ML-HSE06 gives O on As's site in Be3ZnGe4Sb2As6 (P1) (remark: further charges may be stable) a transition level above valence band (0/-1) of 0.24 eV.
an ML model of a dielectric-dependent hybrid + SOC predicts that BaHfxTi1−xO3 (x = 0.5)/KTaO3 (substrate: LaScO3(001)) (remark: this method failed a lab check) has a hole barrier from the first layer into the second of -0.05 eV.